Estimated by a model fitted to DFT

hexagonal La2O3 in P-3m1, In_La-Lu_La pair by ML-estimated HSE06 → binding energy of the 0 complex 0.14 eV
α-Al2O3 in R-3c, Ca_Al-O_i complex by estimated HSE06 (remark: shallow levels aren't counted) → transition level below conduction band (-1/-3) 3.46 eV
monoclinic ZrO2, C on the Zr sublattice and Nb occupying one Zr site on neighbouring sites by ML-HSE06 → binding energy (Fermi level at mid-gap) 0.5 eV
TiC in Fm-3m, vacancy-mediated cadmium diffusion, rock-salt, on C's site, paired with a vacancy of C by estimated r2SCAN → kinetic barrier to long-range diffusion 4.89 eV